Neural-network predictions.

[ML-r2SCAN+rVV10] Sr(111) bonded to Mg-terminated MgB2(0001) (remark: this method failed a lab check): ideal work of separation = 1.35 J m-2
[ML-r2SCAN+rVV10] Sn(100) bonded to rutile-type GeO2(100) (remark: this method failed a lab check): ideal work of separation = 0.41 J m-2
[ML-r2SCAN+rVV10] Pd(001) bonded to ZnF2(100) (remark: this method failed a lab check): ideal work of separation = 0.66 J m-2
[ML-r2SCAN+rVV10] CuAu(101) on HfSi(111) (FeB structure) (remark: this method failed a lab check): ideal work of separation = 2.75 J m-2
[ML-r2SCAN+rVV10] RuAl(110) bonded to Si-terminated La2SiO5(010) (remark: this method failed a lab check): ideal work of separation = 1.05 J m-2
[ML-r2SCAN+rVV10] Cd(0001) on Mg-ended KMgF3(001) (cubic perovskite structure) (remark: this method failed a lab check): ideal work of separation = 0.37 J m-2
[ML-r2SCAN+rVV10] Hf(0001) bonded to Ti-terminated Ti3SiC2(0001) (remark: this method failed a lab check): ideal work of separation = 4.22 J m-2
[ML-r2SCAN+rVV10] CuZn(110) bonded to Sc2O3(110) (remark: this method failed a lab check): ideal work of separation = 0.96 J m-2
[ML-r2SCAN+rVV10] Rh(111) on TiB(101) (FeB structure) (remark: this method failed a lab check): ideal work of separation = 4.97 J m-2
[ML-r2SCAN+rVV10] Sn(100) bonded to YF3(010) (remark: this method failed a lab check): ideal work of separation = 0.28 J m-2
[ML-r2SCAN+rVV10] Ru(0001) bonded to BaO(001) (remark: this method failed a lab check): ideal work of separation = 0.96 J m-2
[ML-r2SCAN+rVV10] Nb(110) on Sr-ended SrVO3(001) (cubic perovskite structure) (remark: this method failed a lab check): ideal work of separation = 1.51 J m-2
[ML-r2SCAN+rVV10] Ag(111) on SiO2(001) (α-cristobalite structure) (remark: this method failed a lab check): ideal work of separation = 1.28 J m-2
[ML-r2SCAN+rVV10] Ti(0001) bonded to La2SiO5(100) (remark: this method failed a lab check): ideal work of separation = 1.79 J m-2
[ML-r2SCAN+rVV10] Ga(010) bonded to LiAlO2(100) (remark: this method failed a lab check): ideal work of separation = 0.32 J m-2
[ML-r2SCAN+rVV10] Na(110) bonded to WB(112) (remark: this method failed a lab check): ideal work of separation = 1.43 J m-2
[ML-r2SCAN+rVV10] Cu(001) bonded to α-cristobalite-type SiO2(101) (remark: this method failed a lab check): ideal work of separation = 0.32 J m-2
[ML-r2SCAN+rVV10] AgMg(110) bonded to SnO2(110) (remark: this method failed a lab check): ideal work of separation = 1.92 J m-2
[ML-r2SCAN+rVV10] Tl(0001) bonded to LaAlO3(10−14) (remark: this method failed a lab check): ideal work of separation = 0.54 J m-2
[ML-r2SCAN+rVV10] Al3Sc(111) bonded to Pt2Si(112) (remark: this method failed a lab check): ideal work of separation = 3.12 J m-2
[ML-r2SCAN+rVV10] Au(001) bonded to W2C(101) (remark: this method failed a lab check): ideal work of separation = 3.12 J m-2
[ML-r2SCAN+rVV10] Ru(0001) bonded to MgAl2O4(001) (remark: this method failed a lab check): ideal work of separation = 0.95 J m-2
[ML-r2SCAN+rVV10] Cd(0001) on YF3(010) (β-YF3 structure) (remark: this method failed a lab check): ideal work of separation = 0.30 J m-2
[ML-r2SCAN+rVV10] Ni(001) bonded to CaTiO3(100) (remark: this method failed a lab check): ideal work of separation = 1.55 J m-2
[ML-r2SCAN+rVV10] Pb(001) bonded to CaF2(110) (remark: this method failed a lab check): ideal work of separation = 0.30 J m-2
[ML-r2SCAN+rVV10] Mo(110) bonded to PdSi(011) (remark: this method failed a lab check): ideal work of separation = 3.78 J m-2
[ML-r2SCAN+rVV10] Bi(0001) on AlN(10−10) (wurtzite structure) (remark: this method failed a lab check): ideal work of separation = 0.59 J m-2
[ML-r2SCAN+rVV10] Ag(111) bonded to MoC(10−11) (remark: this method failed a lab check): ideal work of separation = 2.33 J m-2
[ML-r2SCAN+rVV10] Ir(111) bonded to Ti2N(110) (remark: this method failed a lab check): ideal work of separation = 4.62 J m-2
[ML-r2SCAN+rVV10] Hf(0001) on N-ended Ta2N(0001) (ε-Fe2N structure) (remark: this method failed a lab check): ideal work of separation = 5.26 J m-2
[ML-r2SCAN+rVV10] In(101) bonded to NbB(010) (remark: this method failed a lab check): ideal work of separation = 3.03 J m-2
[ML-r2SCAN+rVV10] Rh(001) bonded to Ta-terminated ε-TaN-type TaN(0001) (remark: this method failed a lab check): ideal work of separation = 6.59 J m-2